Surrogate-model predictions

Within ML-r2SCAN+rVV10, CuMnAs (100) [P4/nmm] covered by TaB2 (10-12) [P6/mmm] is found to have an interface separation energy of 3.2 J/m².
P63/mmc InGaO3(0001) on P-3m1 Ba5Nb4O15(0001) was studied in ML-r2SCAN+rVV10, where its interface separation energy equals 0.6 J/m².
Rb2S (111) [Fm-3m] covered by Sb (0001) [R-3m] was studied in ML-r2SCAN+rVV10 (remark: this method failed a lab check: work of separation), where its interface separation energy equals 0.2 J/m².
SnS2 (0001) [P-3m1] covered by Ta2AlC (0001) [P63/mmc] was studied in ML-r2SCAN+rVV10 (remark: this method failed a lab check: work of separation), where its interface separation energy equals 4.1 J/m².
Within ML-r2SCAN+rVV10, Cu2SnS3 (010) [Cc] covered by LaMg (110) [Pm-3m] (remark: this method failed a lab check: work of separation) is found to have an interface separation energy of 2.4 J/m².
Within ML-r2SCAN+rVV10, PtTe (0001) [R-3m] covered by ScRh3 (111) [Pm-3m] is found to have an interface separation energy of 2 J/m².
Within ML-r2SCAN+rVV10, BaTiF6 (11-20) [R-3m] covered by NbC (100) [Fm-3m] (remark: this method failed a lab check: work of separation) is found to have an interface separation energy of 0.6 J/m².
LiPd (0001) [P-6m2] covered by HoRh (100) [Pm-3m] was studied in ML-r2SCAN+rVV10, where its interface separation energy equals 3.3 J/m².
Ca2Si (001) [Pnma] covered by Ir (110) [Fm-3m] was studied in ML-r2SCAN+rVV10 (remark: this method failed a lab check: work of separation), where its interface separation energy equals 3.6 J/m².
FePt (101) [P4/mmm] covered by CoGe (110) [C2/m] was studied in ML-r2SCAN+rVV10, where its interface separation energy equals 3.3 J/m².
Within ML-r2SCAN+rVV10, PtIn2 (111) [Fm-3m] covered by IrO2 (101) [P42/mnm] is found to have an interface separation energy of 1.6 J/m².
Pm-3m MgPd(100) on Pm-3m FeRh(100) was studied in ML-r2SCAN+rVV10, where its interface separation energy equals 3.6 J/m².